Surrogate-model predictions

Compound & Symmetry & System & Functional & Association energy for (Ni$_{Hf}$–Zr$_{Hf}$)$^{3-}$ formed from Ni$_{Hf}^{3-}$ + Zr$_{Hf}^{0}$ (energy cost of separating the pair) [eV] \\
\hline
monoclinic hafnium oxide & P2$_1$/c & Ni$_{Hf}$-Zr$_{Hf}$ & estimated HSE & 0.09 \\